These calculated values have been blurred a little, so none is exact

When a pair made of As on the Ge site and As on the Ge site in argutite (GeO2) is calculated with approximate HSE06, the association energy for neutral defects (> 0 is attractive) is 1.09 eV.
When a pair made of Ge on the Al site and Ge on the Al site in α-Al2O3 (space group R-3c) is calculated with approximate HSE06, the association energy for neutral defects (> 0 is attractive) is 1.94 eV.
When P on In's site next to Se on P's site in zinc-blende InP (space group F-43m) is calculated with approximate HSE06, the association energy for P(In)[+1] + Se(P)[+1] ⇌ (P(In)–Se(P))[+2] (> 0 is attractive) is -0.2 eV.
When a pair made of F on the N site and Mg on the Ga site in GaN is calculated with approximate HSE06, the association energy for neutral defects (> 0 is attractive) is 3.72 eV.
When a pair made of C on the O site and Si on the Hf site in monoclinic HfO2 is calculated with approximate HSE06, the association energy for neutral defects (> 0 is attractive) is 1.54 eV.
We ran approximate HSE06 on W on Hf's site next to a vacancy of O in HfZrO4 (space group Pc) (an ordered alloy) and found that its association energy for W(Hf)[+2] + V(O)[+2] ⇌ (W(Hf)–V(O))[+4] (> 0 is attractive) is 0 eV.
We ran approximate HSE06 on a pair made of Ga on the Al site and S on the N site in AlN and found that its association energy for Ga(Al)[0] + S(N)[0] + e⁻ ⇌ (Ga(Al)–S(N))[−1] (> 0 is attractive) is 0.75 eV.
We ran approximate HSE06 on B on Si's site next to N on O's site in α-quartz SiO2 (space group P3221) (remark: B_Si–N_O(+2) has rearranged away from the named sites; the host may rearrange around B_Si–N_O(+2)) and found that its association energy for B(Si)[+1] + N(O)[+1] ⇌ (B(Si)–N(O))[+2] (> 0 is attractive) is 2.4 eV.
When a pair made of Sn on the Zn site and Sn on the Zn site in ZnO is calculated with approximate HSE06 (remark: Sn_Zn–Sn_Zn(+4) may not be converged), the association energy for Sn(Zn)[+2] + Sn(Zn)[+2] ⇌ (Sn(Zn)–Sn(Zn))[+4] (> 0 is attractive) is -1.4 eV.
We ran approximate HSE06 on B on Ge's site next to B on Ge's site in diamond-cubic Ge (space group Fd-3m) and found that its association energy for Fermi level in the middle of the gap (> 0 is attractive) is -0.82 eV.
When a pair made of Au at a substitutional site and N at a substitutional site in Si is calculated with approximate HSE06, the association energy for Au(Si)[0] + N(Si)[0] ⇌ (Au(Si)–N(Si))[0] (> 0 is attractive) is 2.17 eV.
We ran approximate HSE06 on Cl on Te's site next to P on Te's site in zinc-blende CdTe (space group F-43m) and found that its association energy for Cl(Te)[+1] + P(Te)[−1] ⇌ (Cl(Te)–P(Te))[0] (> 0 is attractive) is 0.08 eV.
When a pair made of Be on the B site and Si on the B site in cubic BAs (space group F-43m) is calculated with approximate HSE06, the association energy for neutral defects (> 0 is attractive) is 2.49 eV.
When a pair made of Al on the Si site and F on the C site in 4H-SiC is calculated with approximate HSE06, the association energy for Al(Si)[−1] + F(C)[+3] ⇌ (Al(Si)–F(C))[+2] (> 0 is attractive) is 2.41 eV.
We ran approximate HSE06 on a pair made of In on the Zn site and Li on the Zn site in ZnSe and found that its association energy for In(Zn)[+1] + Li(Zn)[−1] ⇌ (In(Zn)–Li(Zn))[0] (> 0 is attractive) is 0.44 eV.
When Si on Hf's site next to Y on Hf's site in HfSiO4 (space group I41/amd) is calculated with approximate HSE06, the association energy for Fermi level in the middle of the gap (> 0 is attractive) is 0.22 eV.